Output of a DFT surrogate for real and hypothetical materials (not first-principles results):

Task: estimate the ML-r²SCAN + SOC result for Sr10Hf5Se12S8 (space group Pbam).
Answer: conduction-band spin-splitting coefficient α 0.0000 eV Å